Predictions of a model fitted to DFT (not calculations)

[ML-r2SCAN meta-GGA] Ni3 Pt5 Zn7 Zr7 [No. 162]: Im ε_inter at ħω = 5 eV = 9.2
[ML-r2SCAN meta-GGA] Ce3 In4 Pt4 [No. 71]: Debye velocity = 1.70 km/s
[ML-r2SCAN meta-GGA] P1 Sb1 Sn1 Zn1 [No. 9]: splitting between the lowest and second-lowest conduction bands = 0.37 eV
[ML-r2SCAN meta-GGA] Ag1 La8 Mn2 [No. 225]: unscreened Drude plasma frequency ħω_p = 2.18 eV